Task: estimate the ML-HSE06 result for NaPa(AsO4)2 (P-3m1, #164).
Answer: estimated direct gap E_g,dir with spin-orbit coupling included 4.35 eV